Estimated by a model fitted to DFT

film of R-3m KDyS2(10-14) on I-42d MgGeAs2(001) by ML-predicted r²SCAN+rVV10 -> work of separation W_sep 0.79 J m⁻²